Surrogate-model predictions

formula, symmetry, system, theory, remark, result
α-quartz SiO2, P3221, Cd on Si's site next to Ge on Si's site, ML-estimated HSE, shallow levels aren't counted, transition level above valence band (0/-1) 1.86 eV
monoclinic HfO2, P21/c, F on O's site next to K on Hf's site, ML-estimated HSE, shallow levels aren't counted, transition level above valence band (+1/0) 0.84 eV